Output of a DFT surrogate for possibly hypothetical materials

[ML-r2SCAN+rVV10] glassy Si0.319C0.681:H (6 at.% H, mass density 2.242 g cm⁻³) (remark: a learned potential made the glass): formation energy E_f = 0.46 eV per atom
[ML-r2SCAN with HSE06's shift] amorphous Ge18As7Se75 (remark: a learned potential made the glass; this method failed a lab check): estimated Tauc optical gap = 1.74 eV
[ML-DFT-r2SCAN] triclinic Mg2TiNbO5N(1-21) surface (space group P-1): surface energy σ = 1.14 J/m2
[ML-r2SCAN+rVV10] cubic CsCu3Te3(111) surface (space group Pm-3n): workfunction = 4.30 eV
[ML-r2SCAN+rVV10] orthorhombic copper germanium sulphide(100) surface (space group Cmc2_1): ionization potential (IP) = 5.13 eV
[ML-DFT-r2SCAN] tetragonal Mn4Pd2PtRh (space group P-4m2): bulk modulus B0 = 158 GPa
[ML-r2SCAN+rVV10] monoclinic Rb4Ho3ErCd4Te12 (space group P2_1): isotope-pure κph at T = 300 K, averaged over directions (BTE, r2SCAN) = 0.59 W/m·K
[ML-r2SCAN with HSE06's shift] glassy Te-Sb-Se (16 at.% Sb and 7 at.% Se, balance Te) (remark: a learned potential made the glass; this method failed a lab check): estimated Tauc optical gap = 0.51 eV
[ML-r2SCAN+rVV10] monoclinic HfNbSe4 (space group P2/m): formation energy per atom = -1.22 eV per atom
[ML-r2SCAN+rVV10 on a learned potential's paths] CsGaTe2 (space group P63/mmc), Te migration by the vacancy mechanism, charge: -2, path: the easiest: E_mig = 0.58 eV
[ML-DFT-r2SCAN] tetragonal Ti8Co3Au (space group P4/mmm): shear modulus = 74 GPa
[an ML model of the study of a defect (r2SCAN, against HSE06's band edges)] Zn2SnSiN4 (space group Pmn21), Ni on Sn's site (remark: further charges may be stable): defect formation energy for a midgap Fermi level, minimized over the allowed atomic chemical potentials = 3.04 eV